Estimates, from a fitted model

# ML-estimated band gap energy [eV]; ML-estimated energy of formation [eV/at.]; ML-estimated bulk modulus [gigapascals]
Li$_{5}$InS$_{4}$, 3.6 -1.35 39.2
Cu2GeS2.99Se0.01, 1.6 -0.37 80
PIrO, 2.3 -1.38 271
KInSi2S6, 3.1 -0.99 25.5
Na$_{4}$Mg(SiTe$_{3}$)$_{2}$, 2.1 -0.79 24.0
Ag$_{0.15}$Cu$_{1.9}$Mn$_{0.98}$Sn$_{0.99}$Se$_{4}$, 1.2 -0.45 56
SrCdSiSe$_{4}$, 2.9 -1.14 38.6
Tl$_{3}$Sb$_{0.5}$As$_{0.5}$S$_{3}$, 1.7 -0.36 21.6
Sr$_{2}$BaO$_{2}$Cl$_{2}$, 5.3 -3.08 53
Li$_{3}$La$_{3}$Nd$_{2}$O$_{9}$, 5.0 -3.29 107
CsRb(SnSe$_{4}$)$_{2}$, 1.9 -0.64 15.9
TlIn$_{5}$Se$_{8}$, 1.7 -0.62 30.0
KNa$_{2}$Si$_{12}$N$_{3}$O$_{30}$, 4.7 -2.52 45.2
CdTe$_{0.9}$S$_{0.1}$, 1.4 -0.53 43.3
K$_{0.92}$Rb$_{0.08}$I, 5.9 -1.70 12.1
Li$_{0.15}$Ag$_{4.85}$PO$_{4}$Te, 1.7 -0.99 57